Values estimated by a neural network for materials that may not exist (not calculations):

According to ML-r2SCAN+U, Ba2SrNd6Mg3O15 in R3m (remark: without LO-TO splitting) has an ω_max(Γ) of 660 1/cm.
At the ML-r²SCAN level, amorphous silicon magnesium hafnium oxynitride (Si0.6Mg0.35Hf0.05O0.644N0.671) (remark: a learned potential made the glass) shows a static relative permittivity ε_r of 9.4.